Machine-learning estimates, not calculations

ordered Hf0.5Zr0.5O2 (Pc), Li-on-Hf substitution next to a W-on-Hf substitution (Li_Hf–W_Hf), atomically ordered alloy by ML-DFT-HSE06 (remark: shallow levels aren't counted) => triple acceptor level (−2/−3) above Ev 4.05 eV
Y3Al5O12 (Ia-3d), Zr migration by the interstitial mechanism, garnet, charge +2 by ML-DFT-r2SCAN => migration barrier 1.3 eV
InGaZnO4 (P2/m), Mn-on-In substitution next to a Sn-on-Zn substitution (Mn_In–Sn_Zn), atomically ordered alloy by surrogate DFT-HSE06 => pairing energy (positive means attraction) for Fermi energy at mid-gap 0.1 eV
c-Si, Ag on a lattice site next to Cr in an interstitial position (Ag_Si–Cr_i) by surrogate DFT-HSE06 => pairing energy (positive means attraction) for Ag_Si (q = -2) + Cr_i (q = +1) → (Ag_Si-Cr_i) (q = -1) 1.64 eV
Cu2O (Pn-3m), vacancy on the O sublattice next to Mn in an interstitial position (V_O–Mn_i) by ML-predicted DFT-HSE06 => pairing energy (positive means attraction) for V_O (q = 0) + Mn_i (q = +1) → (V_O-Mn_i) (q = +1) 0.63 eV
α-SnO (P4/nmm), W on Sn's site next to interstitial Mn by ML-estimated DFT-HSE06 => pairing energy (positive means attraction) for W_Sn (q = +2) + Mn_i (q = +1) → (W_Sn-Mn_i) (q = +3) 0.02 eV
bixbyite In2O3 (Ia-3), Li-on-In substitution next to Na in an interstitial position (Li_In–Na_i) by estimated DFT-HSE06 => pairing energy (positive means attraction) for Li_In (q = -2) + Na_i (q = +1) → (Li_In-Na_i) (q = -1) 1.49 eV
monoclinic ZrO2 (P2_1/c), Cl-on-O substitution next to a Na-on-Zr substitution (Cl_O–Na_Zr) by ML-estimated DFT-HSE06 (remark: shallow levels aren't counted) => transition level (0/−2) above Ev 1.57 eV
zinc-blende GaAs (F-43m), C-on-Ga substitution next to a Te-on-As substitution (C_Ga–Te_As) by ML-DFT-HSE06 (remark: shallow levels aren't counted) => transition level (+2/0) above Ev 0.64 eV
β-Si3N4 (P6_3/m), Ge-on-Si substitution next to a K-on-Si substitution (Ge_Si–K_Si) by ML-DFT-HSE06 => pairing energy (positive means attraction) for neutral defects 0.31 eV
anatase TiO2 (I41/amd), Cu on Ti's site next to interstitial Cu by surrogate DFT-HSE06 => pairing energy (positive means attraction) for neutral defects 4.12 eV
monoclinic HfO2 (P21/c), Se on O's site next to Sn on Hf's site by ML-DFT-HSE06 => pairing energy (positive means attraction) for Se_O (q = 0) + Sn_Hf (q = 0) → (Se_O-Sn_Hf) (q = 0) 0.61 eV
beta-Ga2O3 (C2/m), N on O's site next to interstitial K by ML-predicted DFT-HSE06 (remark: shallow levels aren't counted) => donor level (+1/0) above Ev 1.93 eV
orthorhombic Si2N2O, diffusion of interstitial Fe, q = +1 by ML-DFT-r2SCAN => migration barrier 0.47 eV
α-quartz GeO2, diffusion of interstitial Ag, q = 0 by ML-DFT-HSE06 => migration barrier 0.18 eV
diamond-cubic Ge (Fd-3m), Zn on a lattice site next to vanadium in an interstitial position by ML-predicted DFT-HSE06 => pairing energy (positive means attraction) for neutral defects 2.35 eV
alpha-Al2O3 (R-3c), Ag-on-Al substitution next to a Be-on-Al substitution (Ag_Al–Be_Al) by ML-estimated DFT-HSE06 (remark: shallow levels aren't counted) => donor level (+1/0) below Ec 7.23 eV
wurtzite AlN (P6_3mc), I-on-N substitution next to H in an interstitial position (I_N–H_i) by ML-estimated DFT-HSE06 => pairing energy (positive means attraction) for I_N (q = +2) + H_i (q = -1) → (I_N-H_i) (q = +1) 1.77 eV
tungstenite (WS2) (P6_3/mmc), Si-on-W substitution next to H in an interstitial position (Si_W–H_i) by surrogate DFT-HSE06 => pairing energy (positive means attraction) for Si_W (q = -2) + H_i (q = +1) → (Si_W-H_i) (q = -1) 2.08 eV
4H-SiC (P6_3mc), In-on-C substitution next to N in an interstitial position (In_C–N_i) by surrogate DFT-HSE06 => pairing energy (positive means attraction) for In_C (q = +1) + N_i (q = +1) → (In_C-N_i) (q = +2) 0.93 eV
2H-MoS2 (P63/mmc), Al on Mo's site next to Zn on Mo's site by surrogate DFT-HSE06 => pairing energy (positive means attraction) for Fermi energy at the conduction band edge -1.53 eV
alpha-BeO, Li-on-Be substitution next to a Re-on-Be substitution (Li_Be–Re_Be) by surrogate DFT-HSE06 => pairing energy (positive means attraction) for Li_Be (q = -1) + Re_Be (q = 0) → (Li_Be-Re_Be) (q = -1) 0.27 eV
c-BN, Ga-on-B substitution next to a Ga-on-B substitution (Ga_B–Ga_B) by ML-predicted DFT-HSE06 => pairing energy (positive means attraction) for Ga_B (q = -1) + Ga_B (q = 0) → (Ga_B-Ga_B) (q = -1) -0.08 eV
zinc-blende InP, Be in an interstitial position next to O in an interstitial position (Be_i–O_i) by estimated DFT-HSE06 => pairing energy (positive means attraction) for neutral defects 0.53 eV
wurtzite GaN (P6_3mc), Li-on-Ga substitution next to K in an interstitial position (Li_Ga–K_i) by ML-predicted DFT-HSE06 (remark: shallow levels aren't counted) => donor level (+1/0) above Ev 0.17 eV
zinc-blende GaP (F-43m), vacancy of P next to interstitial Cu by ML-DFT-HSE06 => pairing energy (positive means attraction) for Fermi energy at mid-gap 1.44 eV
cubic diamond (C), B on a lattice site next to H in an interstitial position (B_C–H_i) by estimated DFT-HSE06 => pairing energy (positive means attraction) for B_C (q = -1) + H_i (q = -1) → (B_C-H_i) (q = -2) -1.33 eV
zinc-blende ZnSe, diffusion of interstitial Ga, q = +1 by surrogate DFT-r2SCAN => migration barrier 0.91 eV
B4 ZnO, F-on-O substitution next to a N-on-O substitution (F_O–N_O) by ML-estimated DFT-HSE06 (remark: shallow levels aren't counted) => transition level (+4/+1) above Ev 0.04 eV
rhombohedral YOF, diffusion of interstitial W, q = +3 by surrogate DFT-r2SCAN => migration barrier 1.9 eV
CuAu-I ordered InGaAs2 (P-4m2), Zr on In's site next to a vacancy of Ga, an ordered alloy by ML-DFT-HSE06 => pairing energy (positive means attraction) for Zr_In (q = +1) + V_Ga (q = -3) → (Zr_In-V_Ga) (q = -2) 0.89 eV
hafnon (HfSiO4), As-on-Hf substitution next to H in an interstitial position (As_Hf–H_i) by ML-estimated DFT-HSE06 (remark: shallow levels aren't counted) => transition level (0/−2) above Ev 5.05 eV